A fitted model's guesses for known or invented materials (not simulated directly)

ML-r2SCAN+U run on monoclinic Cu2 O5 Se1 (#12) finished: magnetisation = 0.00 T
ML-r2SCAN+rVV10 and r2SCAN run on Zn2Ce2Te5 (P-3m1) finished: hole polaron binding = 41 meV
ML-r2SCAN+U shifted to the HSE06 gap run on orthorhombic O4 Ti1 V1 (#38) finished: estimated onset above band gap = 0.26 eV
ML-DFT (r2SCAN) run on Nb2Ga4Sn2Bi12S7 (R3m) finished: reflectance (550 nm) = 49 %